Read every value below as a machine-learned estimate of what the stated method would give, not as a calculation or measurement. Some random noise has been added.

With exchange and correlation described by estimated HSE06, the Eb (energy cost of separating the pair) for neutral pair from neutral constituents for the La–Pt complex (La(Ge)–Pt(Ge)) in zincblende SiGe (F-43m, cubic, ordered arrangement of the alloy atoms) is about 1.16 eV.
For one S atom in place of a host Si atom where PtSi meets SiGe (110) (remark: an idealized interface), we find the estimated r2SCAN segregation energy (energy change on moving the dopant from inside the semiconductor to its most stable interface site) to be about -2.4 eV.
Next is the scandium–scandium complex (Sc(i)–Sc(Zn)) in Se1 Zn1, where estimated HSE06 puts the binding energy (positive if they attract) (between neutral defects) at 0.39 eV.
For In(Si)–W(i) in zinc-blende Si0.5Ge0.5 (an ordered alloy), the binding energy (positive if they attract) (between neutral defects) expected from estimated HSE06 is 1.2 eV.
For the complex formed by cadmium on a lattice site and tin on a lattice site in silicon (Si), the E_b (neutral pair from neutral constituents, positive means attraction) at the estimated HSE06 level of theory is about 0.55 eV.
Evaluating the relaxed separation work for Cr (110) in contact with TiSi-terminated Ti5Si3 (10-11) across an interface containing Mn impurities at 1.2e15 cm⁻² (remark: not checked against measurements) with estimated r2SCAN gives 4.52 J m-2.
Going by estimated HSE06, the binding energy Eb (isolated defects minus complex) for neutral pair from neutral constituents for the Co-Li pair (Co(Ge)–Li(i)) in zinc-blende Si0.5Ge0.5 (long-range-ordered alloy) should be about 1.10 eV.
The value we adopt for the estimated HSE06 binding energy (positive if they attract) (between neutral defects) of a defect pair of a F interstitial and Cl incorporated on the O sublattice in C-type Y2O3 is 3.73 eV.
Question: For the Mn-Sc pair (Mn(Si)–Sc(Ge)) in zinc-blende SiGe (an ordered alloy), what is the binding energy for neutral pair from neutral constituents (energy cost of separating the pair) in estimated HSE06? Answer: 1.18 eV.
For the hafnium–sulfur complex (Hf_N–S_i) in sinoite (Si2N2O), the binding energy (positive if they attract) (between neutral defects) expected from estimated HSE06 is 3.6 eV.
The estimated r2SCAN functional places the interface segregation energy (referenced to the dopant inside the semiconductor, negative if the best interface site attracts it) for Pb on Si (001) with an interstitial H atom at the interface (remark: an idealized interface) at -0.7 eV.
Turning to Se on O's site next to Si on O's site in wurtzite ZnO (P63mc), the estimated HSE06 E_bind (positive means attraction) for neutral defects amounts to 0.5 eV.
The best-site segregation energy (interface minus semiconductor interior) for a single O interstitial at the plane of contact between Mo and Ge (001) (remark: an idealized interface), according to estimated r2SCAN, is about -0.8 eV.
System: cobalt at an interstitial site next to a silicon atom occupying a gallium lattice site in monoclinic Ga2O3; functional: estimated HSE06; association energy for neutral defects (energy released on pairing): -0.6 eV.
Estimated relaxed separation work (lower of the values for leaving the impurity on the film or on the substrate) for Re-terminated ReB2 (0001) covered first with 0.57 ML of N and then with Sb (0001) (remark: this method has passed no lab check, and failed one on pairs that react) (estimated r2SCAN+rVV10): 1.45 J m-2.
The interfacial work of separation (both surfaces relaxed, impurity retained by the one that binds it more strongly) for a film of In (101) on B-terminated VB2 (0001) with an amount of Zr equivalent to 1.29 ML at the interface (remark: not checked against measurements), according to estimated r2SCAN, is about 2.5 J m-2.
